Estimates for ideal, clean interfaces

| formula | method | remark | ideal work of separation [J m⁻²] |
|---|---|---|---|
| Fm-3m ScSb(100) on P-3m1 BaMg2Bi2(0001) | ML-estimated r2SCAN+rVV10 | this method failed a lab check: work of separation | 0.85 |
| Fm-3m Na2Te(110) on P42/n Ag4SiO4(111) | ML-estimated r2SCAN+rVV10 | - | 1.08 |
| Co(0001) on Ru-ended RuSi(111) (caesium chloride structure) | ML-estimated r2SCAN+rVV10 | this method has passed no lab check, and failed one on pairs that react | 3.61 |
| Pm-3n V3Si(100) on P-3m1 Tm2O2S(0001) | ML-estimated r2SCAN+rVV10 | this method failed a lab check: work of separation | 2.29 |